ML-r2SCAN+rVV10 with HSE06 band edges predicts that the tetragonal V5Si3 (110)/orthorhombic PbBr2 (001) interface (remark: this method failed a lab check) has an electron Schottky barrier of 0.55 eV.
ML-r2SCAN+rVV10 with HSE06 band edges predicts that the hexagonal LiPd (0001)/hexagonal MoSe2 (0001) interface (remark: this method failed a lab check) has an electron Schottky barrier of 0.55 eV.
ML-r2SCAN+rVV10 with HSE06 band edges predicts that the hexagonal Mn5Ge3 (0001)/tetragonal FeF2 (001) interface (remark: this method failed a lab check) has an electron Schottky barrier of 1.99 eV.
ML-r2SCAN+rVV10 with HSE06 band edges predicts that P213 RhSi(100) on Fm-3m NaI(100) (remark: this method failed a lab check) has an electron Schottky barrier of 1.99 eV.
ML-r2SCAN+rVV10 with HSE06 band edges predicts that the hexagonal Mg (0001)/perovskite LaLuO3 (001) interface, coincidence cell 4 (remark: this method failed a lab check) has an electron Schottky barrier of 2.26 eV.
ML-r2SCAN+rVV10 with HSE06 band edges predicts that P42/mnm RuO2(100) on Cmc21 K2Se3(110) (remark: this method failed a lab check) has an electron Schottky barrier of 0.84 eV.
ML-r2SCAN+rVV10 with HSE06 band edges predicts that the CsCl-type NdCd (111)/half-Heusler HoNiSb (110) interface (remark: this method failed a lab check; 4f levels left out) has an electron Schottky barrier of 0.24 eV.
ML-r2SCAN+rVV10 with HSE06 band edges predicts that the cubic YMg (111)/cubic SiC2N4 (110) interface (remark: this method failed a lab check) has an electron Schottky barrier of 2.05 eV.
ML-r2SCAN+rVV10 with HSE06 band edges predicts that the trigonal Ag2F (10-10)/chalcopyrite ZnSnSb2 (100) interface (remark: this method failed a lab check) has an electron Schottky barrier of 0.45 eV.
ML-r2SCAN+rVV10 with HSE06 band edges predicts that the L12 HfIr3 (110)/tetragonal AlGaAs2 (100) [zincblende (110)] interface (remark: this method failed a lab check) has an electron Schottky barrier of 0.91 eV.
ML-r2SCAN+rVV10 with HSE06 band edges gives the tetragonal W5Si3 (100)/orthorhombic Ba2ZnAs2 (010) interface (remark: this method failed a lab check) an electron Schottky barrier of 0.32 eV.
ML-r2SCAN+rVV10 with HSE06 band edges predicts that the cubic Pd3Sn (100)/tetragonal Cu2HgGeS4 (001) interface (remark: this method failed a lab check) has an electron Schottky barrier of 0.28 eV.
ML-r2SCAN+rVV10 with HSE06 band edges gives P4/mmm MnAl(001) on C2/m As2Te3(201) (remark: this method failed a lab check) an electron Schottky barrier of 0.17 eV.
ML-r2SCAN+rVV10 with HSE06 band edges gives the hexagonal NbSi2 (10-11)/monoclinic Ba2ZnO3 (001) interface (remark: this method failed a lab check) an electron Schottky barrier of 1.11 eV.
ML-r2SCAN+rVV10 with HSE06 band edges predicts that the trigonal Sc2C (0001)/fluorite CaF2 (111) interface (remark: this method failed a lab check) has an electron Schottky barrier of 1.50 eV.
ML-r2SCAN+rVV10 with HSE06 band edges predicts that P-6m2 MoC(10-10) on Ia-3 Lu2O3(110) (remark: this method failed a lab check) has an electron Schottky barrier of 2.35 eV.
ML-r2SCAN+rVV10 with HSE06 band edges gives Pm-3m LaPb3(110) on Fm-3m KF(100), fit 2 (remark: this method failed a lab check) an electron Schottky barrier of 1.26 eV.
ML-r2SCAN+rVV10 with HSE06 band edges predicts that P63/mmc Mg(0001) on F-43m InP(110) (remark: this method failed a lab check) has an electron Schottky barrier of 0.22 eV.
ML-r2SCAN+rVV10 with HSE06 band edges gives the fcc Ag (110)/rhombohedral B6P (10-11) interface, coincidence cell 2 (remark: this method failed a lab check) an electron Schottky barrier of 1.70 eV.
ML-r2SCAN+rVV10 with HSE06 band edges gives the rock-salt PaN (100)/rhombohedral LaGaO3 (01-12) interface (remark: this method failed a lab check) an electron Schottky barrier of 1.59 eV.
ML-r2SCAN+rVV10 with HSE06 band edges predicts that the cubic TmMg (110)/orthorhombic ScAlO3 (110) interface (remark: this method failed a lab check; 4f levels left out) has an electron Schottky barrier of 1.92 eV.
ML-r2SCAN+rVV10 with HSE06 band edges predicts that P4/mmm Sr2Nb5O9(001) on F-43m SrS(100) (remark: this method failed a lab check) has an electron Schottky barrier of 1.10 eV.
ML-r2SCAN+rVV10 with HSE06 band edges gives the hexagonal Ti2AlC (0001)/cubic ScNiBi (100) interface (remark: this method failed a lab check) an electron Schottky barrier of 0.20 eV.
ML-r2SCAN+rVV10 with HSE06 band edges gives P6/mmm AlB2(0001) on F-43m HfPdSn(100) (remark: this method failed a lab check) an electron Schottky barrier of 0.22 eV.
ML-r2SCAN+rVV10 with HSE06 band edges gives I41/amd Sn(110) on R3m Sb2TeSe2(0001) (remark: this method failed a lab check) an electron Schottky barrier of -0.11 eV.
ML-r2SCAN+rVV10 with HSE06 band edges gives the cubic La (100)/orthorhombic RuGa2 (111) interface (remark: this method failed a lab check) an electron Schottky barrier of 0.85 eV.
ML-r2SCAN+rVV10 with HSE06 band edges gives the orthorhombic NiGe (101)/rhombohedral RbLuS2 (0001) interface (remark: this method failed a lab check) an electron Schottky barrier of 3.01 eV.
ML-r2SCAN+rVV10 with HSE06 band edges gives the bcc Mo (100)/rhombohedral GeTe (11-20) interface (remark: this method failed a lab check) an electron Schottky barrier of 0.58 eV.
ML-r2SCAN+rVV10 with HSE06 band edges gives the MAX-phase Ti2AlN (0001)/orthorhombic AlInN2 (110) [wurtzite (10-10)] interface (remark: this method failed a lab check) an electron Schottky barrier of 0.18 eV.
ML-r2SCAN+rVV10 with HSE06 band edges gives the bcc Ta (110)/cubic GaSb (111)A interface (remark: this method failed a lab check) an electron Schottky barrier of 0.50 eV.
ML-r2SCAN+rVV10 with HSE06 band edges predicts that the tetragonal WSi2 (001)/tetragonal MnF2 (110) interface (remark: this method failed a lab check) has an electron Schottky barrier of 2.29 eV.
ML-r2SCAN+rVV10 with HSE06 band edges predicts that the cubic TiN (100)/RbTaO3 (11-20) [R3c] interface (remark: this method failed a lab check) has an electron Schottky barrier of -0.12 eV.